Estimated by a model fitted to DFT

Q: What does estimated r2SCAN+rVV10 give for Pt(001) on Ga2O3(11−20) (corundum structure) (remark: this method failed a lab check: a work of adhesion's change between two substrates)?
A: The work of separation is 1.42 J/m^2.

Q: What does estimated r2SCAN+rVV10 give for C40-type VSi2(0001) with a Rh(111) overlayer (remark: this method has passed no lab check, and failed one on pairs that react)?
A: The work of separation is 4.84 J/m^2.